TaCr2/CdS(0001) by ML-r2SCAN with HSE06 band edges (remark: this method failed a lab check) => n-type Schottky barrier -0.1 eV
Ti5Sn3/SiGe(110) by ML-r2SCAN with HSE06 band edges (remark: this method failed a lab check) => n-type Schottky barrier 0.6 eV
Ta2B on AlGaN2(10-10) by ML-r2SCAN with HSE06 band edges (remark: this method failed a lab check) => n-type Schottky barrier 1.5 eV
Au2Bi/diamond(110) by ML-r2SCAN with HSE06 band edges (remark: this method failed a lab check) => n-type Schottky barrier 3.9 eV
Hf2Cu on AlP(001) by ML-r2SCAN with HSE06 band edges (remark: this method failed a lab check) => n-type Schottky barrier 0.4 eV
ScAs/β-Ga2O3(010) by ML-r2SCAN with HSE06 band edges (remark: this method failed a lab check) => n-type Schottky barrier 0.2 eV
NiP on 4H-SiC(000-1) by ML-r2SCAN with HSE06 band edges (remark: this method failed a lab check) => n-type Schottky barrier 1.2 eV
ScH2/ZnO(10-10) by ML-r2SCAN with HSE06 band edges (remark: this method failed a lab check) => n-type Schottky barrier -0.2 eV
CaSi/Ge(110) by ML-r2SCAN with HSE06 band edges (remark: this method failed a lab check) => n-type Schottky barrier 0.6 eV
TiOs/3C-SiC(100) by ML-r2SCAN with HSE06 band edges (remark: this method failed a lab check) => n-type Schottky barrier 0.4 eV
AuSn on Si(001), with segregated Al by ML-r2SCAN with HSE06 band edges (remark: this method failed a lab check) => n-type Schottky barrier 0.6 eV
Ta2Si/ZnO(10-10) by ML-r2SCAN with HSE06 band edges (remark: this method failed a lab check) => n-type Schottky barrier -0.2 eV
Sc3RuC4 on Ga2AsSb(001) by ML-r2SCAN with HSE06 band edges (remark: this method failed a lab check) => n-type Schottky barrier -0.1 eV
Ni2Ga3 on Si(110), with segregated Ga by ML-r2SCAN with HSE06 band edges (remark: this method failed a lab check) => n-type Schottky barrier 0.5 eV
WIr/GaAs(110) by ML-r2SCAN with HSE06 band edges (remark: this method failed a lab check) => n-type Schottky barrier 0.5 eV
Lu3Si5/3C-SiC(100) by ML-r2SCAN with HSE06 band edges (remark: this method failed a lab check) => n-type Schottky barrier 0.2 eV
CoZn13/ZnSe(110) by ML-r2SCAN with HSE06 band edges (remark: this method failed a lab check) => n-type Schottky barrier 0.8 eV
AuCu/c-BN(001) by ML-r2SCAN with HSE06 band edges (remark: this method failed a lab check) => n-type Schottky barrier 3.4 eV
ErH2 on ZnO(0001) by ML-r2SCAN with HSE06 band edges (remark: this method failed a lab check; 4f levels left out) => n-type Schottky barrier -0.4 eV
La5Si3 on ZnS(110) by ML-r2SCAN with HSE06 band edges (remark: this method failed a lab check) => n-type Schottky barrier 0.8 eV
PdCu/Si(111) by ML-r2SCAN with HSE06 band edges (remark: this method failed a lab check) => n-type Schottky barrier 0.6 eV
Hf2Si/ZnO(10-10) by ML-r2SCAN with HSE06 band edges (remark: this method failed a lab check) => n-type Schottky barrier -0.3 eV
ScNiGa2/ZnSe(110) by ML-r2SCAN with HSE06 band edges (remark: this method failed a lab check) => n-type Schottky barrier 0.6 eV
HfRu/AlGaN2(000-1) by ML-r2SCAN with HSE06 band edges (remark: this method failed a lab check) => n-type Schottky barrier 1.8 eV
Ta3Au/α-Ga2O3(0001) by ML-r2SCAN with HSE06 band edges (remark: this method failed a lab check) => n-type Schottky barrier 0.2 eV
PtSb on 6H-SiC(0001) by ML-r2SCAN with HSE06 band edges (remark: this method failed a lab check) => n-type Schottky barrier 1.3 eV
YAs/CdS(10-10) by ML-r2SCAN with HSE06 band edges (remark: this method failed a lab check) => n-type Schottky barrier 0.1 eV
PtAl2/diamond(110) by ML-r2SCAN with HSE06 band edges (remark: this method failed a lab check) => n-type Schottky barrier 4.4 eV
Ni2B/ZnTe(001) by ML-r2SCAN with HSE06 band edges (remark: this method failed a lab check) => n-type Schottky barrier 1.4 eV
MoIr/AlN(10-10) by ML-r2SCAN with HSE06 band edges (remark: this method failed a lab check) => n-type Schottky barrier 3.0 eV
Ti3Au on GaAs(001) by ML-r2SCAN with HSE06 band edges (remark: this method failed a lab check) => n-type Schottky barrier 0.5 eV
YNi5/Ga2AsSb(001) by ML-r2SCAN with HSE06 band edges (remark: this method failed a lab check) => n-type Schottky barrier 0.0 eV